Estimated by a model fitted to DFT

According to estimated hybrid DFT (HSE06), the molybdenum–sodium complex (Mo_{Hf}–Naᵢ) in ferroelectric orthorhombic HfO₂ (remark: shallow levels aren't counted) has a transition level above valence band (+1/0) of 4.27 eV.